Output of a DFT surrogate for materials that may not exist (not first-principles results).

C (Fd-3m), Al on C's site
functional: ML-HSE06
remark: further charges may be stable
transition level above valence band (0/-1): 0.97 eV

MgZnGe (P63/mmc, #194), (10-13) face
functional: ML-r2SCAN
work function: 3.91 eV

LaYOSe2 (Pca21, #29)
functional: ML-r2SCAN
static dielectric constant: 17.6

TiRhTe (P63/mmc, #194)
functional: ML-r2SCAN
estimated band gap: 0.00 eV

Cr2Sb (Cmcm, #63)
functional: ML-r2SCAN
estimated band gap: 0.00 eV

amorphous La0.7Ba0.3O1.16N0.13 on GaN
functional: ML-r2SCAN with hybrid band edges
remark: a learned potential made the glass; this method failed a lab check
electron barrier: 0.81 eV

ZrO2 (R-3, #148), N substitutional on O, under the most favorable growth conditions for the defect
functional: ML-r2SCAN with HSE06 band edges
remark: further charges may be stable
formation energy with Fermi level in mid gap: 1.59 eV

Y12Ni5Zn (Immm, #71)
functional: ML-r2SCAN
formation energy: -0.25 eV per atom

Ni (Fm-3m, #225), dilute Ti impurity
functional: ML-r2SCAN
heat of solution from its element: -1.45 eV

V2CoRh21 (R3, #146)
functional: ML-r2SCAN
plasma frequency: 4.23 eV

Sm2HfS5 (C2, #5), (1 0 0) face
functional: an ML model of the study of adsorption in HSE06+D4 (starting from r2SCAN+rVV10's structures)
adsorption energy of O by HSE06+D4: 1.05 eV

GaAs0.125P0.625Sb0.25/In0.4375Al0.5Ga0.0625As0.75P0.25 heterojunction (substrate: InP(001))
functional: ML-HSE06+SOC
remark: this method failed a lab check
hole barrier from the first layer into the second: 0.55 eV

Ca2MnF6 (P-3m1, #164), (01-11) face
functional: ML-r2SCAN+U
ionization potential: 6.13 eV

amorphous InGeSbTe (atomic ratio In:Ge:Sb:Te = 12:30:17:41)
functional: ML-r2SCAN+rVV10
remark: a learned potential made the glass
formation energy: 0.00 eV/atom

Cr3Ir (Fm-3m, #225)
functional: ML-r2SCAN
shear modulus: 104 GPa

amorphous In23.5Zn9.6Ga8.8O58.1
functional: ML-r2SCAN+rVV10
remark: a learned potential made the glass
Young's modulus: 106 GPa